Machine-learning estimates, not calculations

1. ferroelectric orthorhombic hafnia, substitutional Sn impurity at the Hf site next to a substitutional Mn impurity at the Hf site: ML-estimated DFT-HSE06 binding energy Eb (Mn_Hf (q = -2) + Sn_Hf (q = -2) ⇌ (Mn_Hf-Sn_Hf) (q = -4), positive means attraction) -0.38 eV